tetragonal Al2MoO6 (P42/mnm), Bi substituting for O (BiO) by ML-HSE06 (remark: further charges may be stable) → donor level (+/0) above Ev 1.8 eV
monoclinic CaSiO3 (C2/c), H substituting for O (HO) by ML-r2SCAN with HSE06 band edges (remark: further charges may be stable) → donor level (+/0) above Ev 4.5 eV
tetragonal BaGe2As2 (P42mc), Mo substituting for As (MoAs) by ML-HSE06 (remark: further charges may be stable) → donor level (+/0) above Ev 0.1 eV
tetragonal Hg2SbAlP4 (I-4), vacancy on the Sb sublattice (VSb) by ML-r2SCAN with HSE06 band edges (remark: further charges may be stable) → donor level (+/0) above Ev 0.8 eV